ML-r2SCAN+rVV10 with HSE06 band edges gives LiAlSi(100) (F-43m) on a Si(110) (Fd-3m) substrate, coincidence cell 2 a valence offset (film less substrate) of 0.38 eV. ML-DFT-HSE06 predicts that a N interstitial in barium gallium nitride Ba₆GaN₅ in P6₃/mcm (remark: further charges may be stable) has a transition level above valence band (+1/0) of 1.07 eV.